| Compound | Symmetry | Theory | Electrical resistivity at 300 K [micro-ohm cm] |
|---|---|---|---|
| Ti2SbSi3 | Pmmn | ML-DFT-PBEsol | 25 |
| Tm1 Y2 | P6/mmm | ML-DFT (r2SCAN) | 74 |
| H1 N2 V3 | R-3m | ML-DFT (r2SCAN) | 28 |
| S15 Tm11 | C2/m | ML-DFT (r2SCAN) | 51 |
| H2 Li3 Na1 Pd2 Rh2 | R-3m | ML-DFT (r2SCAN) | 12 |
| Ca1 Rh1 Sr1 | Cmce | ML-DFT (r2SCAN) | 30 |
| ZrMo | Pm-3m | ML-DFT (r2SCAN) | 21 |
| Ba1 Mg4 Sc1 | F-43m | ML-DFT (r2SCAN) | 45 |